The following values are all machine-learning estimates of the named functional's results, rather than calculations or measurements. Some random noise has been added.

The value we adopt for the estimated r2SCAN segregation energy (minimum dopant energy over interface sites minus its energy within the semiconductor) of interstitial Co at the buried interface of Ni3Ge-covered Si(110) (remark: an idealized interface) is -2.3 eV.
Evaluating the minimum segregation energy (interface minus semiconductor interior, at the most favourable site) for Te occupying one Ge site at the plane of contact between Ca5Au3 (relaxed from COD 1510483) and Ge(111) (remark: an idealized interface) with estimated r2SCAN gives -3.3 eV.
Within the estimated r2SCAN approximation, the segregation energy per atom (most stable interface position minus a position inside the semiconductor) for substitutional Al at the plane of contact between NiB and Si(110) (remark: an idealized interface) takes the value -1.11 eV.
Property: interface segregation energy (lowest-energy interface site minus semiconductor bulk site); system: an interstitial Nb atom at the Ge(001) face beneath a layer of Sr (remark: an idealized interface); estimated r2SCAN value: about -2.4 eV.
The estimated r2SCAN value of the dopant segregation energy for the Pd/SiGe(110) interface with a single B atom replacing Si (remark: an idealized interface) is -0.8 eV.
In this work, the segregation energy (dopant energy at the best interface site minus that inside the semiconductor) for an extra S atom between lattice sites at the buried interface of ScIr-covered Si(110) (remark: an idealized interface) at the estimated r2SCAN level is -3.7 eV.
The estimated r2SCAN number for the solute segregation energy (energy with the dopant at its preferred interface site less that with it in the semiconductor) of a single Zr interstitial sitting between the Rh2Ge film and the Si(001) surface (remark: an idealized interface) is -3.7 eV.
Within estimated r2SCAN, the segregation energy (dopant energy at the best interface site minus that inside the semiconductor) for the Mg-on-Si substitution at the Lu/SiGe(001) interface (remark: an idealized interface) comes to -0.3 eV.
Method: estimated r2SCAN; property: dopant segregation energy (best interface site relative to the semiconductor interior, negative if the interface is preferred); structure: a substitutional Be atom at the junction of ScNi and Si(001) (remark: an idealized interface); value: -1.6 eV.
